Machine-learning estimates, not calculations

polar orthorhombic HfO2, F_O-Mn_i pair / estimated HSE06 / binding energy (positive if they attract) (F_O(+1) + Mn_i(+1) → F_O–Mn_i(+2)): -0.1 eV